| crystal | symmetry | theory | cohesive energy Ec including the spin-orbit interaction [eV atom⁻¹] |
|---|---|---|---|
| ScZr3N4 | Pm-3m | ML-DFT (r2SCAN) | 7.05 |
| Zr2Pt2GaSb | I-42d | ML-DFT (r2SCAN) | 5.58 |
| tetragonal TiNi7P2 | No. 139 | ML-DFT (r2SCAN) | 4.84 |
| orthorhombic Ca2Fe8Si7Pt4 | No. 63 | ML-DFT (r2SCAN) | 5.02 |
| tetragonal In2CrMo | No. 123 | ML-DFT (r2SCAN) | 3.24 |
| SrTa2Ir2 | I4/mmm | ML-DFT (r2SCAN) | 6.48 |
| Zn4GaAl7 | P3m1 | ML-DFT (r2SCAN) | 2.78 |
| rhombohedral ordered CoSe0.5S1.5 | No. 148 | ML-DFT (r2SCAN) | 3.79 |
| Co12Ni17 | I-43m | ML-DFT (r2SCAN) | 4.54 |
| MnNi9Mg2 | P4/mmm | ML-DFT (r2SCAN) | 4.12 |
| tetragonal MnPt5As | No. 123 | ML-DFT (r2SCAN) | 4.96 |
| Sr2HfTiS6 | Fm-3m | ML-DFT (r2SCAN) | 5.13 |
| orthorhombic Ti4PdCu | No. 65 | ML-DFT (r2SCAN) | 4.76 |
| tetragonal Cr3WTc2 | No. 123 | ML-DFT (r2SCAN) | 4.93 |
| PtAuGa2 | Pmc21 | ML-DFT (r2SCAN) | 4.04 |
| tetragonal Ti2Rh5SnB2 | No. 127 | ML-DFT (r2SCAN) | 5.79 |